At the ML-r²SCAN+rVV10 level, fcc Pt(100) on anti-bixbyite Mg3P2(110) shows a shortest distance across of 2.26 Å.
At the ML-r²SCAN+rVV10 level, rhombohedral LaCuO3(01-12) on chalcopyrite AgGaTe2(110) shows a shortest distance across of 1.80 Å.
At the ML-r²SCAN+rVV10 level, hexagonal BeO(10-10) on tetragonal InGaAs2(001) [zincblende (100)] shows a shortest distance across of 2.21 Å.
At the ML-r²SCAN+rVV10 level, Pnma MgB4(100) on Fd-3m Si(100), fit 3 shows a shortest distance across of 2.05 Å.
At the ML-r²SCAN+rVV10 level, 4H SiC(0001)A on trigonal BaZnO2(10-10) shows a shortest distance across of 1.65 Å.
At the ML-r²SCAN+rVV10 level, Fm-3m RbH(100) on P63/mmc C(0001) shows a shortest distance across of 3.47 Å.
According to ML-r²SCAN+rVV10, monoclinic Cu2GeSe3(010) on spinel Co3O4(100) has a shortest distance across of 1.81 Å.
According to ML-r²SCAN+rVV10, tetragonal ZrSiSe(001) on tetragonal Sn(110) has a shortest distance across of 3.16 Å.
At the ML-r²SCAN+rVV10 level, cubic HfC(100) on orthorhombic SrGd2O4(001) shows a shortest distance across of 2.09 Å.
At the ML-r²SCAN+rVV10 level, WC-type MoP(10-10) on orthorhombic Ca2Sn(100), coincidence cell 2 shows a shortest distance across of 2.68 Å.
At the ML-r²SCAN+rVV10 level, Fd-3m CoCr2O4(110) on Pm-3m PdCu3(110) shows a shortest distance across of 1.93 Å.
According to ML-r²SCAN+rVV10, rock-salt KI(110) on orthorhombic Ca2Ge(001) has a shortest distance across of 3.16 Å.
According to ML-r²SCAN+rVV10, cubic Co2MnGa(100) on tetragonal K2PtCl4(111), coincidence cell 2 has a shortest distance across of 2.28 Å.
At the ML-r²SCAN+rVV10 level, cubic ScPt(110) on tetragonal MnF2(100) shows a shortest distance across of 2.02 Å.
At the ML-r²SCAN+rVV10 level, fcc Al(111) on cubic C(110), coincidence cell 2 shows a shortest distance across of 2.06 Å.
According to ML-r²SCAN+rVV10, hexagonal MnTe(10-10) on cubic KMgF3(100) has a shortest distance across of 3.15 Å.